ML-DFT-HSE06 predicts that an Al-for-Si substitution (Al_Si) in chalcopyrite MgSiSb₂ (remark: further charges may be stable) has a (-1/0) CTL above the VBM of 0.03 eV.